Estimates from a network trained on simulations for possibly hypothetical materials

CaTi2FeCo (space group Pca21) by ML-r²SCAN → electronic density of states at the Fermi level N(E$_F$) 0.692 per eV per atom
Sr12Sn6N (space group R-3) by ML-r2SCAN+rVV10 → electronic density of states at the Fermi level N(E$_F$) 0.481 per eV per atom
intermetallic CaNi$_4$Bi$_{12}$ (space group Im$\bar{3}$, no. 204) by ML-r²SCAN → electronic density of states at the Fermi level N(E$_F$) 0.569 per eV per atom
scandium aluminum telluride Sc$_{10}$Al$_3$Te$_3$ (space group P$\bar{6}$2m, no. 189) by ML-r²SCAN → electronic density of states at the Fermi level N(E$_F$) 0.639 per eV per atom
CoGeOP (space group P4/mmm, no. 123) by ML-r²SCAN → electronic density of states at the Fermi level N(E$_F$) 0.315 per eV per atom
zirconium ruthenium phosphide ZrRuP$_2$ (space group Pbcm, no. 57) by ML-r2SCAN+rVV10 → electronic density of states at the Fermi level N(E$_F$) 0.370 per eV per atom
intermetallic UCr$_4$ (space group Imma, no. 74) by ML-r²SCAN → electronic density of states at the Fermi level N(E$_F$) 0.75 per eV per atom
intermetallic Mg$_6$AuGa$_2$ (space group P$\bar{6}$2m, no. 189) by ML-r²SCAN → electronic density of states at the Fermi level N(E$_F$) 0.328 per eV per atom
CeCo3Si2 (space group P6/mmm) by ML-r²SCAN → electronic density of states at the Fermi level N(E$_F$) 0.568 per eV per atom
intermetallic ScMnGaCu (space group P4mm, no. 99) by ML-r²SCAN → electronic density of states at the Fermi level N(E$_F$) 0.587 per eV per atom
intermetallic MgPd$_4$Sn$_2$ (space group R$\bar{3}$m, no. 166) by ML-r²SCAN → electronic density of states at the Fermi level N(E$_F$) 0.397 per eV per atom
intermetallic VCo$_4$Be$_3$ (space group P4/mmm, no. 123) by ML-r²SCAN → electronic density of states at the Fermi level N(E$_F$) 0.294 per eV per atom
Ta2Se2Te (space group P21/m) by ML-r²SCAN → electronic density of states at the Fermi level N(E$_F$) 0.402 per eV per atom
intermetallic ScMn$_5$Al$_7$ (space group Imm2, no. 44) by ML-r²SCAN → electronic density of states at the Fermi level N(E$_F$) 0.487 per eV per atom
CeCu4RhS5 (space group No. 62) by ML-r²SCAN → electronic density of states at the Fermi level N(E$_F$) 0.347 per eV per atom
intermetallic CaTl$_5$Bi$_2$ (space group Pbam, no. 55) by ML-r2SCAN+rVV10 → electronic density of states at the Fermi level N(E$_F$) 0.407 per eV per atom
intermetallic NiRe$_2$Pt$_2$ (space group Cmc2$_1$, no. 36) by ML-r²SCAN → electronic density of states at the Fermi level N(E$_F$) 0.78 per eV per atom
intermetallic GdAgSn (space group P$\bar{6}$2m, no. 189) by ML-r²SCAN → electronic density of states at the Fermi level N(E$_F$) 0.111 per eV per atom
Si$_5$FePb$_2$ (space group I4/mcm, no. 140) by ML-r²SCAN → electronic density of states at the Fermi level N(E$_F$) 0.320 per eV per atom
intermetallic Zr$_2$CoRh (space group P$\bar{6}$m2, no. 187) by ML-r²SCAN → electronic density of states at the Fermi level N(E$_F$) 0.552 per eV per atom
Ba2C (space group P4/mmm) by ML-r²SCAN → electronic density of states at the Fermi level N(E$_F$) 0.81 per eV per atom
Sr$_{17}$Th$_6$Al$_3$Ag$_2$Sn$_{12}$ (space group P$\bar{4}$m2, no. 115) by ML-r²SCAN → electronic density of states at the Fermi level N(E$_F$) 0.333 per eV per atom
tantalum niobium carbide Ta$_2$NbC$_2$ (space group R$\bar{3}$m, no. 166) by ML-r²SCAN → electronic density of states at the Fermi level N(E$_F$) 0.313 per eV per atom
intermetallic Ag$_3$Mg (space group I4/mmm, no. 139) by ML-r²SCAN → electronic density of states at the Fermi level N(E$_F$) 0.266 per eV per atom
intermetallic Sr$_3$Ta$_5$Cs$_{15}$ (space group P4/mbm, no. 127) by ML-r²SCAN → electronic density of states at the Fermi level N(E$_F$) 0.75 per eV per atom
Mg9ZrMoRh11 (space group No. 123) by ML-r²SCAN → electronic density of states at the Fermi level N(E$_F$) 0.384 per eV per atom
BaCu10Mo2O11 (space group I4/mmm) by ML-r²SCAN → electronic density of states at the Fermi level N(E$_F$) 0.175 per eV per atom
MgTaTe6 (space group P63/m) by ML-r²SCAN → electronic density of states at the Fermi level N(E$_F$) 0.430 per eV per atom
Sc4NiZnGa2 (space group R-3m) by ML-r²SCAN → electronic density of states at the Fermi level N(E$_F$) 0.479 per eV per atom
Zr4Co3 (space group R-3m) by ML-r²SCAN → electronic density of states at the Fermi level N(E$_F$) 0.588 per eV per atom
La2Co7 (space group R-3m) by ML-r²SCAN → electronic density of states at the Fermi level N(E$_F$) 0.95 per eV per atom
LiBaNi$_2$Al$_4$O$_{11}$ (space group P3m1, no. 156) by ML-r2SCAN+U → electronic density of states at the Fermi level N(E$_F$) 0.107 per eV per atom